These calculated values have been blurred a little, so none is exact

approximate HSE06 predicts that an interstitial F atom and Ca substituting for Hf side by side in monoclinic HfO2 (remark: Ca_Hf–F_i(-1) can rearrange into a lower defect; the host may rearrange around Ca_Hf–F_i(-1); Ca_Hf–F_i can rearrange into a lower defect) has a charge transition level (-1/-3) below the conduction band minimum of 3.22 eV.